amorphous As77Mg23 oxide by ML-DFT-HSE06 (remark: a learned potential made the glass) → predicted energy gap including band tails 4.4 eV
As₂₈Se₃₂Te₄₀ glass by ML-r²SCAN+D3 (remark: a learned potential made the glass) → predicted Eg (without band tails) 1.2 eV
Ge₄₃Se₃₈Si₁₉ glass by ML-r²SCAN+D3 (remark: a learned potential made the glass) → predicted Eg (without band tails) 1.4 eV
amorphous Si18Ge10Sb14Te32S26 by ML-r²SCAN+D3 (remark: a learned potential made the glass) → predicted Eg (without band tails) 1.5 eV
S₅₂Sb₂₈Te₂₀ glass by ML-DFT-HSE06 (remark: a learned potential made the glass) → predicted Eg (without band tails) 1.5 eV
As₂Se₃₅Si₆Te₅₇ glass by ML-DFT-HSE06 (remark: a learned potential made the glass) → predicted Eg (without band tails) 1.5 eV
SiYOxNy glass (Si:Y = 81:19, O:N = 91:9) by ML-DFT-r2SCAN (remark: a learned potential made the glass) → predicted energy gap including band tails 4.1 eV
amorphous Ti75La16Ta6Se3 oxide by ML-DFT-r2SCAN (remark: a learned potential made the glass) → predicted energy gap including band tails 2.9 eV
Ge₃₄S₈Si₁₉Te₃₉ glass by ML-r²SCAN+D3 (remark: a learned potential made the glass) → predicted Eg (without band tails) 1.2 eV
Sb₄Si₁₅Te₈₁ glass by ML-DFT-HSE06 (remark: a learned potential made the glass) → predicted Eg (without band tails) 1.4 eV
amorphous Si55Al28La17 oxynitride with 39% N by ML-DFT-HSE06 (remark: a learned potential made the glass) → predicted energy gap including band tails 4.3 eV
SiAlTaOxNy glass (Si:Al:Ta = 67:30:3, O:N = 70:30) by ML-DFT-r2SCAN (remark: a learned potential made the glass) → predicted energy gap including band tails 3.4 eV
amorphous As39Ge15Si16Se30 by ML-DFT-HSE06 (remark: a learned potential made the glass) → predicted Eg (without band tails) 1.9 eV
As₃₁Sb₂₂Se₄₀Si₇ glass by ML-DFT-HSE06 (remark: a learned potential made the glass) → predicted Eg (without band tails) 1.8 eV
Ta₀.₅₅Mg₀.₃₅Si₀.₀₆W₀.₀₄O₁.₉₆₅ glass by ML-DFT-r2SCAN (remark: a learned potential made the glass) → predicted energy gap including band tails 3.7 eV
Si₀.₉Sc₀.₁O₁.₉₅ glass by ML-DFT-HSE06 (remark: a learned potential made the glass) → predicted energy gap including band tails 6.1 eV
Si₀.₆₄La₀.₂₁Ta₀.₁₅O₁.₉₇ glass by ML-DFT-HSE06 (remark: a learned potential made the glass) → predicted energy gap including band tails 5.5 eV
amorphous Ta42Si26Sc21Al11 oxide by ML-DFT-HSE06 (remark: a learned potential made the glass) → predicted energy gap including band tails 5.0 eV
amorphous Ge21Te22S57 by ML-DFT-HSE06 (remark: a learned potential made the glass) → predicted Eg (without band tails) 2.3 eV
amorphous As47Sc27Ta26 oxynitride with 20% N by ML-DFT-HSE06 (remark: a learned potential made the glass) → predicted energy gap including band tails 3.7 eV
amorphous Se40Y32Sr21Al7 oxide by ML-DFT-HSE06 (remark: a learned potential made the glass) → predicted energy gap including band tails 4.6 eV
Al₀.₅₅Ta₀.₂₁Sr₀.₁₈Si₀.₀₆O₁.₆₅ glass by ML-DFT-HSE06 (remark: a learned potential made the glass) → predicted energy gap including band tails 5.2 eV
amorphous Mg77Al23 oxide by ML-DFT-r2SCAN (remark: a learned potential made the glass) → predicted energy gap including band tails 3.4 eV
S₆₇Sb₁₆Se₁₇ glass by ML-r²SCAN+D3 (remark: a learned potential made the glass) → predicted Eg (without band tails) 1.5 eV
Ti₀.₅₅Si₀.₂₃Y₀.₂₂O₁.₈₉ glass by ML-DFT-r2SCAN (remark: a learned potential made the glass) → predicted energy gap including band tails 3.1 eV
amorphous La42Si29Al29 oxide by ML-DFT-HSE06 (remark: a learned potential made the glass) → predicted energy gap including band tails 5.5 eV
amorphous Si76La24 oxynitride with 11% N by ML-DFT-r2SCAN (remark: a learned potential made the glass) → predicted energy gap including band tails 3.8 eV
As₂₇Ge₂₈S₂₄Se₂₁ glass by ML-r²SCAN+D3 (remark: a learned potential made the glass) → predicted Eg (without band tails) 1.6 eV
amorphous Si90La10 oxide by ML-DFT-r2SCAN (remark: a learned potential made the glass) → predicted energy gap including band tails 4.7 eV
Ga₂₆Ge₁₅Se₁₁Si₆Te₄₂ glass by ML-r²SCAN+D3 (remark: a learned potential made the glass) → predicted Eg (without band tails) 1.4 eV
Ca₁₀S₃₄Sb₁₀Si₁₂Te₃₄ glass by ML-r²SCAN+D3 (remark: a learned potential made the glass) → predicted Eg (without band tails) 1.6 eV
Si₀.₇₇Al₀.₁₃Mg₀.₁O₁.₈₃₅ glass by ML-DFT-HSE06 (remark: a learned potential made the glass) → predicted energy gap including band tails 5.9 eV